A fitted model's guesses for known or invented materials:

| Compound | Space group | Theory | Cohesive energy of the solid [eV atom⁻¹] |
|---|---|---|---|
| Y3Sc3Ga2Sb2Rh4 | P2/c | ML-r2SCAN meta-GGA | 5.06 |
| C18H18N4O6 | P1 | ML-r²SCAN+rVV10 | 4.97 |